{"compound": "Y2O3", "space_group": "P-3m1, #164", "system": "zirconium atom occupying an yttrium lattice site, at the chemical potential limit most favorable to the defect", "method": "ML-r2SCAN with HSE06 band edges", "remark": "further charges may be stable", "formation energy with the Fermi level at midgap [eV]": -0.72}
{"compound": "amorphous Si0.6Al0.4N1.2 on monolayer WSe2", "method": "ML-r2SCAN with hybrid band edges", "remark": "a learned potential made the glass; this method failed a lab check", "electron barrier from WSe2 into Si0.6Al0.4N1.2 [eV]": 1.10}
{"compound": "Ba6Nd4Tc3Ir4O15", "space_group": "P-6", "method": "ML-hybrid DFT (HSE06)", "remark": "4f levels left out", "predicted VBM–CBM gap [eV]": 0.20}
{"compound": "Rh4PtZn5", "space_group": "P4/mmm", "system": "(001) surface", "method": "ML-DFT (r2SCAN)", "surface energy per unit area [J/m^2]": 1.95}
{"compound": "Ca2AmSbO6", "space_group": "Pc, #7", "method": "ML-DFT (r2SCAN)", "electron band mass [m_e]": 16.9}
{"compound": "PbSbO2I", "space_group": "Cmcm", "method": "ML-r2SCAN+U", "remark": "without LO-TO splitting", "highest phonon wavenumber at q = 0 (without LO–TO splitting) [cm⁻¹]": 553}
{"compound": "Ga2SnS4", "space_group": "C2", "method": "ML-r2SCAN+rVV10", "effective mass (holes) [m_e]": 0.89}
{"compound": "a-Ge21Ga11Te68", "method": "ML-r2SCAN+D3", "remark": "a learned potential made the glass", "formation energy E_f [eV per atom]": -0.03}
{"compound": "H11C9N9F5", "space_group": "Cc, #9", "method": "ML-r2SCAN+rVV10", "modulus of rigidity [GPa]": 7.3}
{"compound": "InSbO4", "space_group": "I41md, #109", "method": "ML-DFT (r2SCAN)", "total (electronic + ionic) dielectric constant": 11.9}
{"compound": "ZnGaAsTe", "space_group": "R3m", "system": "temperature: 300", "method": "ML-r2SCAN+rVV10", "average LTC at 300 K excluding isotope scattering, from r2SCAN Boltzmann transport calculations [W/m·K]": 19.6}
{"compound": "SrGeO3/SrTiO3 on KSbO3(001)", "method": "an ML model of a dielectric-dependent hybrid + spin-orbit coupling", "remark": "this method failed a lab check", "hole barrier from SrGeO3 into SrTiO3 [eV]": -0.13}
{"compound": "amorphous SiO2/HfO2 with an oxide layer of 75% In and 25% Ag", "method": "ML-DFT (r2SCAN)", "remark": "a learned potential made the glass; this method failed a lab check; the HfO2 is largely crystalline", "ΔVt [V]": -0.479}
{"compound": "monolayer MoSSe (Se side down) on VSe2", "method": "ML-r2SCAN+rVV10 with HSE06 band edges", "remark": "this method failed a lab check", "φBn [eV]": 1.45}
{"compound": "Ca2LaAgF8", "space_group": "P4/mmm", "method": "ML-hybrid DFT (HSE06)", "predicted VBM–CBM gap [eV]": 5.35}
{"compound": "CaHf6VSb3W", "space_group": "P3m1", "method": "ML-DFT (r2SCAN)", "B0 [GPa]": 98}
{"compound": "orthorhombic platinum silicide (100) on monoclinic zinc tungstate (010)", "method": "ML-r2SCAN+rVV10 with HSE06 band edges", "remark": "this method failed a lab check", "φBn [eV]": 0.34}
{"compound": "amorphous 70.9Ta2O5-18.8BaO-10.3GeO2 (mol%)", "method": "ML-r2SCAN+rVV10", "remark": "a learned potential made the glass", "ΔEf [eV per atom]": -3.01}
{"compound": "Cu3AsTe4", "space_group": "Cm", "method": "ML-r2SCAN+rVV10", "E_form [eV per atom]": -0.01}
{"compound": "Te2Cd(0001) slab", "space_group": "P63/mmc, #194", "method": "ML-r2SCAN+rVV10", "surface energy per unit area [J/m^2]": 0.24}
{"compound": "YRhGaSb3", "space_group": "Cmcm", "method": "ML-r2SCAN+rVV10", "B0 [GPa]": 77}
{"compound": "InO(OH)", "space_group": "Pmn21, #31", "system": "nitrogen atom occupying an oxygen lattice site", "method": "ML-hybrid DFT (HSE06)", "remark": "further charges may be stable", "charge-state transition level (+1/0) referenced to the VBM [eV]": 1.18}
{"compound": "Mg3PdPt2In3", "space_group": "P-62m, #189", "method": "ML-DFT (r2SCAN)", "ħω_p [eV]": 5.36}
{"compound": "Co2PtSe6", "space_group": "C2/m, #12", "method": "ML-r2SCAN+rVV10", "modulus of rigidity [GPa]": 24.5}